Approximate values from a learned model for possibly hypothetical materials:

* AgF$_6$FeRb$_2$ (space group P2$_1$/c): ML-r2SCAN meta-GGA electronic permittivity 2.76
* lithium zirconate (space group C2/c): ML-r2SCAN meta-GGA electronic permittivity by r2SCAN 3.86
* neodymium oxytelluride (space group I4/mmm): ML-r2SCAN meta-GGA electronic permittivity by r2SCAN 6.27
* C$_{19}$H$_{11}$Br$_2$NO (space group P$\bar{1}$): ML-r2SCAN meta-GGA electronic permittivity 3.38
* Ni$_2$O$_7$ScTl (space group Imma): ML-r2SCAN meta-GGA electronic permittivity by r2SCAN 11.2
* Au$_{31}$InS$_{16}$ (space group R$\bar{3}$m): ML-HSE06 hybrid DFT electronic permittivity 6.93
* HfO$_8$Ti$_3$ (space group P2): ML-HSE06 hybrid DFT electronic permittivity 5.41
* CdP$_3$Rh$_3$S$_4$ (space group P$\bar{1}$): ML-HSE06 hybrid DFT electronic permittivity 12.1
* Br$_3$Cl$_4$Nb$_3$Se (space group P1): ML-r2SCAN meta-GGA electronic permittivity by r2SCAN 6.06
* strontium hexafluoroarsenate (space group I$\bar{4}$2d): ML-HSE06 hybrid DFT electronic permittivity 1.86
* HgMg$_2$S$_3$ (space group Cmmm): ML-r2SCAN and r2SCAN+rVV10 electronic permittivity 6.24
* AlCdNaSrTe$_4$ (space group Pc): ML-r2SCAN meta-GGA electronic permittivity 5.90
* Ba3PbSn4O12 (space group P-1): ML-r2SCAN meta-GGA electronic permittivity 4.60
* CsUF6 (space group R-3): ML-r2SCAN+U and HSE06 electronic permittivity 2.15
* MgV3O4 (space group Pm-3m): ML-r2SCANh electronic permittivity 5.10
* Fe$_4$O$_9$Sr$_3$ (space group R3): ML-HSE06 hybrid DFT electronic permittivity 4.46